Estimated by a model fitted to DFT

Crystal	Space group	System	Theory	Result
YOF	R-3m	+1 state of Ru in interstitial configuration, rhombohedral	ML-estimated HSE06	migration enthalpy 2.15 eV
CdTe	-	Sn interstitial carrying total charge +2, zinc-blende	ML-estimated r2SCAN	energy barrier for diffusion (excluding formation) 0.85 eV